formula & space group & theory & formation energy from the elements [eV atom⁻¹] \\
\hline
Y5O2Cl5 & C2/m & ML-r2SCAN meta-GGA & -2.56 \\